Surrogate-model predictions

| Compound | System | Functional | Result |
|---|---|---|---|
| monoclinic ZrO2 | nearest-neighbour pair of the F interstitial and an interstitial N atom | ML-HSE06 | charge-conserving binding energy for F_i(0) + N_i(+3) → F_i–N_i(+3) 0.91 eV |
| 4H-SiC | Ge on Si's site next to interstitial H | ML-estimated HSE06 | binding energy in the neutral charge state 0.01 eV |
| θ-Al2O3 | one H atom in an interstitial position and one Zn atom in place of a host Al atom side by side | estimated HSE06 | fixed-charge binding energy for Zn_Al(-1) + H_i(-1) → Zn_Al–H_i(-2) -0.4 eV |
| zinc-blende ZnSe | complex of substitutional tantalum on the zinc sublattice and the selenium vacancy | ML-predicted HSE06 | binding energy (positive if they attract) (Ta_Zn(+1) + v_Se(+2) → Ta_Zn–v_Se(+3)) -0.69 eV |
| 2H-MoS2 | single Re atom replacing Mo next to the Re-on-Mo substitution | ML-HSE06 | stabilization energy of the pair in Re_Mo(0) + Re_Mo(+1) → Re_Mo–Re_Mo(+1) 0.03 eV |
| cubic GaAs | Zr_Ga substitutional defect and one Be atom in place of a host Ga atom on neighbouring sites | ML-HSE06 | complex binding energy, Be_Ga(-1) + Zr_Ga(+1) → Be_Ga–Zr_Ga(0) 0.31 eV |
| wurtzite GaN | Mn_i defect paired with the As-on-N substitution at nearest-neighbour distance | ML-estimated HSE06 | reaction energy gain for As_N(0) + Mn_i(0) → As_N–Mn_i(0) 0.23 eV |
| wurtzite AlN | Ag on the Al site paired with substitutional Ti on the Al sublattice | ML-HSE06 | binding energy (positive if they attract) (Ag_Al(-1) + Ti_Al(+1) → Ag_Al–Ti_Al(0)) 0.78 eV |